Estimates, from a fitted model

For each compound: ML-estimated v_T [km/s]; ML-estimated atomic volume [Å³]; ML-estimated α_L [10⁻⁶ K⁻¹]; ML-estimated heat of formation [eV per atom]; ML-estimated incompressibility [GPa]
RbInCu = 1.52, 33.5, 28.9, -0.07, 17.6
zinc oxide (ZnO6) = 2.41, 12.66, 23.2, -0.29, 26.7
SeCoSb = 3.09, 18.25, 10.4, -0.37, 112